Within ML-r²SCAN+rVV10, two-layer ScOBr (remark: this method failed a lab check) is found to have a separation energy per unit area of 0.213 J m-2.

Within ML-r²SCAN+rVV10, bilayer Ta2CS2 (remark: this method failed a lab check) is found to have a separation energy per unit area of 0.385 J m-2.

Within ML-r²SCAN+rVV10, bilayer SnP2S6 (remark: this method failed a lab check) is found to have a separation energy per unit area of 0.245 J m-2.

Within ML-r²SCAN+rVV10, two-layer TiBr2 (remark: this method failed a lab check) is found to have a separation energy per unit area of 0.201 J m-2.

Within ML-r²SCAN+rVV10, two-layer InGeTe3 (remark: this method failed a lab check) is found to have a separation energy per unit area of 0.264 J m-2.

bilayer Bi2TeSe2 was studied in ML-r²SCAN+rVV10 (remark: this method failed a lab check), where its separation energy per unit area equals 0.291 J m-2.

two-layer AcCBr was studied in ML-r²SCAN+rVV10 (remark: this method failed a lab check), where its separation energy per unit area equals 0.252 J m-2.

two-layer CdC4O2H4Cl2 was studied in ML-r²SCAN+rVV10 (remark: this method failed a lab check), where its separation energy per unit area equals 0.287 J m-2.